Surrogate-model predictions

| Compound | Method | Interfacial work of separation [J/m^2] |
|---|---|---|
| I4/mmm TaNi2(112) on Pm-3m FeRh(100) | ML-r2SCAN+rVV10 | 4.13 |